Estimates, from a fitted model

Figure 3. Structure of Tb2Zr2O7, whose ML-estimated elastic stiffness constant C12 is 161 GPa.